According to ML-r²SCAN+rVV10, monolayer MoSi2N4 supported on Ti3C2Cl2 has an ideal work of separation (unrelaxed) of 0.29 J/m².

At the ML-r²SCAN+rVV10 level, amorphous aluminum yttrium silicon oxide (Al0.37Y0.34Si0.29O1.645) (remark: a learned potential made the glass) shows a formation energy of -3.38 eV per atom.

At the ML-r²SCAN+rVV10 and HSE06 level, Li3In4Ga2As3S6 (No. 1) shows a static dielectric constant ε0 of 9.5.

According to ML-r2SCAN, MgZnGa6Ni11Pt (P4mm) has a formation enthalpy of -0.33 eV per atom.

At the ML-r²SCAN with HSE06's shift level, amorphous silicon hafnium magnesium oxide (Si0.45Hf0.44Mg0.11O1.89) (remark: a learned potential made the glass; this method failed a lab check) shows a predicted E_Tauc of 6.01 eV.

According to ML-r2SCAN, the (10-10) face of Y6Co2Cu3SnRh2 (No. 150) has an E_vac − EF of 2.99 eV.

At the ML-r2SCAN level, Ir3Ru on amorphous ZrO2 with 2 O/nm² between them (remark: a learned potential made the glass; this method failed a lab check) shows an effective work function (EWF) of 4.98 eV.

At the ML-r2SCAN level, a neutral vacant Se site (VSe) in WPoSe (No. 198) (Se-rich) shows a formation enthalpy of 3.04 eV.

At the ML-r2SCAN level, TiSi2N4 (No. 194) shows a bulk modulus of 118 GPa.

According to ML-r²SCAN+U, magnesium bismuth molybdenum oxide (MgBi3Mo5O16) (No. 1) has an electron effective mass m* of 2.9 m0.

According to ML-r²SCAN+rVV10, C2/m Ta2Te3(20-1) on Fm-3m LiF(100) (remark: this method failed a lab check) has a work of separation per unit area of 0.23 J/m².

At the ML-r²SCAN+rVV10 level, the (130) face of CaPdGa2 intermetallic (No. 63) shows an E_vac − EF of 3.71 eV.

According to ML-r2SCAN, La2Sc4Ge3O2 (No. 139) has a predicted bandgap energy of 0.00 eV.

At the ML-r²SCAN+rVV10 level, two-layer CrAgP2S6 (remark: this method failed a lab check) shows a separation energy per unit area of 0.252 J/m².

At the ML-r²SCAN+rVV10 level, amorphous lead tantalum titanium germanium oxide (Pb0.53Ta0.3Ti0.12Ge0.05O1.62) (remark: a learned potential made the glass) shows a formation energy of -2.33 eV per atom.

According to ML-r2SCAN, amorphous SiO2/HfO2 with an oxide layer of 50% Ca and 50% Ge (remark: a learned potential made the glass; this method failed a lab check; the HfO2 is largely crystalline) has a Vt shift of -0.467 V.